Properties predicted by machine learning for possibly hypothetical materials (not simulated directly)

When the TaC(100)/ML ZrNCl contact is calculated with ML-r²SCAN+rVV10, the work of adhesion W_adh for rigid separation is 0.70 J m-2.
We ran ML-r²SCAN+rVV10 on the TaC(100)/ML WSe2 contact and found that its work of adhesion W_adh for rigid separation is 0.60 J m-2.
We ran ML-r²SCAN+rVV10 on the HfN(100)/ML SnSe2 contact and found that its work of adhesion W_adh for rigid separation is 2.98 J m-2.
We ran ML-r²SCAN+rVV10 on the HfTe2/ML SnSe contact and found that its work of adhesion W_adh for rigid separation is 0.33 J m-2.
We ran ML-r²SCAN+rVV10 on the PtTe/ML GaSe contact and found that its work of adhesion W_adh for rigid separation is 0.28 J m-2.
We ran ML-r²SCAN+rVV10 on the HfN(100)/ML InSe contact and found that its work of adhesion W_adh for rigid separation is 2.21 J m-2.
We ran ML-r²SCAN+rVV10 on the IrTe2/ML BiOBr contact and found that its work of adhesion W_adh for rigid separation is 0.23 J m-2.
When the ZrTe2/ML Bi2Te3 contact is calculated with ML-r²SCAN+rVV10, the work of adhesion W_adh for rigid separation is 0.25 J m-2.
We ran ML-r²SCAN+rVV10 on the NiTe2/ML ZrS3 contact and found that its work of adhesion W_adh for rigid separation is 0.30 J m-2.
We ran ML-r²SCAN+rVV10 on the TiTe2/ML MoSSe (Se side down) contact and found that its work of adhesion W_adh for rigid separation is 0.28 J m-2.
When monolayer WSi2N4 on RuO2(110) is calculated with ML-r²SCAN+rVV10, the work of adhesion W_adh for rigid separation is 0.41 J m-2.
We ran ML-r²SCAN+rVV10 on the CoSi2(111)/ML WSSe (Se side down) contact and found that its work of adhesion W_adh for rigid separation is 0.37 J m-2.
When the Al(100)/ML GaS contact is calculated with ML-r²SCAN+rVV10, the work of adhesion W_adh for rigid separation is 0.27 J m-2.
We ran ML-r²SCAN+rVV10 on monolayer MoSe2 on TiTe2 and found that its work of adhesion W_adh for rigid separation is 0.28 J m-2.
When monolayer GaS on Mg(0001) is calculated with ML-r²SCAN+rVV10, the work of adhesion W_adh for rigid separation is 0.21 J m-2.
When monolayer WSi2N4 on Pd(110) is calculated with ML-r²SCAN+rVV10, the work of adhesion W_adh for rigid separation is 0.77 J m-2.